Estimated by a model fitted to DFT

With ML-predicted r²SCAN+rVV10, we obtain for NbO (100) on top of Cs2HgO2 (001) (remark: this method failed a lab check: work of separation) an ideal work of separation of 1.88 J/m2.

With ML-predicted r²SCAN+rVV10, we obtain for Ga (010) in contact with BaO-terminated cubic perovskite-type BaZrO3 (001) (remark: this method failed a lab check: a work of adhesion's change between two substrates) an ideal work of separation of 0.83 J/m2.

Calculations on Cs (111) on top of TiRu (110) with ML-predicted r²SCAN+rVV10 yield an ideal work of separation of 0.98 J/m2.

With ML-predicted r²SCAN+rVV10, we obtain for P6/mmm YSi2(11-20) on I41/amd ThSiO4(100) (remark: this method failed a lab check: work of separation) an ideal work of separation of 0.73 J/m2.

With ML-predicted r²SCAN+rVV10, we obtain for Pm-3m NdZn(100) on Pbca HfO2(010) (remark: this method failed a lab check: work of separation) an ideal work of separation of 2.23 J/m2.

Calculations on GaAs (100) on top of Bi2Al4O9 (001) with ML-predicted r²SCAN+rVV10 yield an ideal work of separation of 1.05 J/m2.

With ML-predicted r²SCAN+rVV10, we obtain for Pr2O2Se (0001) on top of MgO (100) an ideal work of separation of 0.73 J/m2.

Calculations on P63/mmc V2GaC(0001) on P63/mmc WSe2(0001) with ML-predicted r²SCAN+rVV10 (remark: this method failed a lab check: work of separation) yield an ideal work of separation of 1.56 J/m2.

Calculations on Cmcm TaB(111) on Pnma GaO2H(100) with ML-predicted r²SCAN+rVV10 (remark: this method failed a lab check: work of separation) yield an ideal work of separation of 1.39 J/m2.

With ML-predicted r²SCAN+rVV10, we obtain for Pnma HfSi(001) on P63/mmc Pm(0001) an ideal work of separation of 2.51 J/m2.

Calculations on Ni3Si (110) on top of Ni (100) with ML-predicted r²SCAN+rVV10 yield an ideal work of separation of 4.89 J/m2.

Calculations on Hf (0001) in contact with rock salt-type TaC (001) with ML-predicted r²SCAN+rVV10 (remark: this method has passed no lab check, and failed one on pairs that react) yield an ideal work of separation of 3.57 J/m2.

With ML-predicted r²SCAN+rVV10, we obtain for SrAg5 (0001) on top of WSe2 (0001) (remark: this method failed a lab check: work of separation) an ideal work of separation of 0.8 J/m2.

With ML-predicted r²SCAN+rVV10, we obtain for ThN (100) on top of trigonal Pr2O3 (01-11) (remark: this method failed a lab check: work of separation) an ideal work of separation of 1.61 J/m2.

With ML-predicted r²SCAN+rVV10, we obtain for P42/mnm RuO2(110) on Pm-3m SmRh(100) an ideal work of separation of 4.53 J/m2.

Calculations on HfTe2 (0001) on top of V3Sb (110) with ML-predicted r²SCAN+rVV10 yield an ideal work of separation of 2.23 J/m2.

With ML-predicted r²SCAN+rVV10, we obtain for cubic La (111) on top of Mo3Si (100) an ideal work of separation of 3.18 J/m2.

With ML-predicted r²SCAN+rVV10, we obtain for Ir2P (110) on top of BaMoO3 (110) an ideal work of separation of 2.02 J/m2.

Calculations on Pbcn W2C(111) on Pna21 ZnGeN2(100) with ML-predicted r²SCAN+rVV10 (remark: this method failed a lab check: work of separation) yield an ideal work of separation of 2.95 J/m2.

Calculations on Pd(001) on Nb2C(0001) (anti-CdI2 structure) with ML-predicted r²SCAN+rVV10 (remark: this method has passed no lab check, and failed one on pairs that react) yield an ideal work of separation of 5.61 J/m2.

Calculations on R-3m Sb(0001) on P4/mmm MnGa(001) with ML-predicted r²SCAN+rVV10 yield an ideal work of separation of 1.72 J/m2.

With ML-predicted r²SCAN+rVV10, we obtain for P63/mmc Ti(0001) on P42/mnm TiO2(110) (remark: this method failed a lab check: work of separation) an ideal work of separation of 3.79 J/m2.

Calculations on AgCd2GaS4 (100) on top of RuSi (110) with ML-predicted r²SCAN+rVV10 yield an ideal work of separation of 1.42 J/m2.

With ML-predicted r²SCAN+rVV10, we obtain for Al (001) in contact with tungsten carbide-type MoC (10−11) (remark: this method has passed no lab check, and failed one on pairs that react) an ideal work of separation of 3.36 J/m2.